Approximate values from a learned model for possibly hypothetical materials (not calculations)

When PdAuTeO6 [P21/m] is calculated with ML-DFT-r2SCAN, the enthalpy of formation is -0.5 eV/atom.